- La6P3S4Cl (Pnma): ML-r2SCAN electron effective mass 0.55 m₀
- In0.375Ga0.625As0.625P0.375/AlSb0.375As0.625 heterojunction, strained to InP (001): ML-HSE06 + SOC (remark: this method failed a lab check) valence band lineup (In0.375Ga0.625As0.625P0.375 measured from AlAs0.625Sb0.375) 0.06 eV